Estimates, from a fitted model

# ML-estimated atomic volume Ω [Å^3]; ML-estimated Debye temperature [K]
Cd1 Ge1 Pr1 [P6̄2m] 23.8, 272
Mg3 Na1 O8 [C2/m] 10.40, 622
Bi2 Br1 Cl4 Fe1 S2 25.7, 172
CsAs₀.₀₂H₂N₀.₉₈ 17.59, 173
Fe2 Ga3 Sr1 18.26, 316
GaAs2Si13O10 17.20, 454
Bi2 O4 Rb2 Se2 Y1 22.1, 214
Fe1 Mo1 O7 P1 13.46, 390
TbAg5C4SBr2O7 16.54, 200
Cr₀.₈₃Ir₀.₁₇S₂ 16.73, 384
La₀.₂Pr₁.₈Au₅F₂₁ 16.29, 166
La1 Lu1 O12 S3 13.47, 359
Ni₀.₀₈Cu₀.₉₂ 11.69, 353
Ga1 H8 Na1 O4 Se4 14.43, 242
CrAs2 16.08, 431
Ba1 I4 O8 Sb6 23.6, 177
AgCeF4 14.86, 284
Cs2 F4 Mn1 O3 P1 17.98, 220
NaAgGe2H4O7 11.53, 308
CoH₇C₆S₂ClO₃ 12.24, 275
Cu1 O5 Sr1 Yb2 12.59, 366
Nb3 Sn1 Te6 27.1, 204
TaNiPO6 11.47, 498
SrCa2As2 30.2, 267
Ca1 Cl1 O15 Tl4 V5 17.28, 251
ZrVHf 20.0, 188
CoC₄O₆N₈H₄Br₂ [P2₁/c] 13.74, 239
Al1 H1 In1 K1 O9 P2 11.91, 483
La₂CoIr₀.₁Ti₀.₉O₆ 12.24, 433
Nb1 Pd2 [Fd3̄m] 15.33, 349
Cu1 Na1 S6 W1 Yb1 21.0, 227
Fe3 Rb2 Se6 [C2/c] 27.4, 165